Estimates, from a fitted model

For each compound: ML-estimated atomic volume [Å³ per atom]; ML-estimated highest optical phonon frequency [cm-1]; ML-estimated H_V [gigapascals]; ML-estimated thermal conductivity [W/(m K)]
Sr1.97Ba0.03CeIrO6: 14.1 702 8.0 2.29
Cs4Sr2AsF13: 20 565 1.1 0.69
Mn2P9H3O6F: 15.6 1932 4.1 2.41
Ho2CoGa intermetallic: 21 206 3.8 3.63
samarium thallium boride (Sm3TlB): 25 348 2.5 6.1
gallium bismuth antimonide (Ga2BiSb): 30 220 2.6 7.5
K4V6Si3O24 [R-3c]: 14.4 1081 5.1 2.34
cobalt sulfide (Co17S15): 14.3 370 4.4 10.3
BBi2ClO4: 15.0 1163 3.0 1.53
RhBr2.85I0.15 [P321]: 26 256 1.7 1.13
bismuth bromide (Bi5Br8): 34 169 0.66 0.58
K2Ti0.2Pb0.8Si3H2O10: 13.5 1840 4.1 1.52
Sn3SO4F3: 15.6 882 3.3 1.89
ErB3Co7: 10.6 594 12 14.6
niobium iridium antimonide (NbIrSb4): 22 251 5.8 3.22
LiGd intermetallic: 27 221 0.56 16.9